Estimated by a model fitted to DFT

According to surrogate r2SCAN+rVV10, cubic TiRe(110) deposited on orthorhombic Cr₃C(011) has a work of separation (WoS) of 5.8 J/m^2.

According to surrogate r2SCAN+rVV10, cubic Ta(110) deposited on tetragonal Pt₃Ge(211) has a work of separation (WoS) of 5.1 J/m^2.

At the surrogate r2SCAN+rVV10 level, hexagonal Ru₇B₃(0001) deposited on rhombohedral RbLuSe₂(0001) (remark: this method failed a lab check: work of separation) shows a work of separation (WoS) of 0.6 J/m^2.

At the surrogate r2SCAN+rVV10 level, cubic Ca(111) deposited on rhombohedral RbSmS₂(112̄0) (remark: this method failed a lab check: work of separation) shows a work of separation (WoS) of 1.2 J/m^2.

At the surrogate r2SCAN+rVV10 level, trigonal HfTe₂(0001) deposited on rhombohedral Al₂O₃(011̄2) (remark: this method failed a lab check: work of separation) shows a work of separation (WoS) of 0.4 J/m^2.

According to surrogate r2SCAN+rVV10, I-42d AgAlS2(101) on I-4 ZnAl2Te4(100) has a work of separation (WoS) of 0.3 J/m^2.

At the surrogate r2SCAN+rVV10 level, Fm-3m Ir2P(110) on P42/mnm TiO2(100) (remark: this method failed a lab check: work of separation) shows a work of separation (WoS) of 0.7 J/m^2.

According to surrogate r2SCAN+rVV10, Pt₃Sn(111)/Ga₂O₃(010) (β-gallia structure) (remark: this method failed a lab check: a work of adhesion's change between two substrates) has an interfacial cleavage energy of 1.7 J/m^2.

According to surrogate r2SCAN+rVV10, tetragonal NbRu(110) deposited on cubic LiAlSi(100) (remark: this method failed a lab check: work of separation) has a work of separation (WoS) of 3.6 J/m^2.

According to surrogate r2SCAN+rVV10, cubic Ni₃Ge(100) deposited on tetragonal Mo₅Si₃(110) has a work of separation (WoS) of 5.3 J/m^2.

At the surrogate r2SCAN+rVV10 level, cubic Co₂MnAl(110) deposited on hexagonal CaIn₂P₂(101̄0) (remark: this method failed a lab check: work of separation) shows a work of separation (WoS) of 1.5 J/m^2.

According to surrogate r2SCAN+rVV10, cubic Mo₃Ga(110) deposited on tetragonal Ta₂Se(001) has a work of separation (WoS) of 1.7 J/m^2.